BL NbNi2S3 | ML-r²SCAN+rVV10 (remark: this method failed a lab check) | W_sep: 0.36 J/m^2
Pnma SrIn2O4(001) on F-43m GaAs(100), fit 3 | ML-r²SCAN+rVV10 with HSE06 band edges | VBM of the film relative to the substrate: -3.0 eV
GaIrTi4 in C2/m | ML-DFT-r2SCAN | enthalpy of formation: -0.5 eV per atom
interface of In0.5Ga0.5As0.6875Sb0.3125 with In0.75Al0.25As grown on Zn0.5Mg0.5Se(001) | ML-HSE06 with spin–orbit coupling (remark: this method failed a lab check) | CBM of the second layer relative to the first layer: 0.0 eV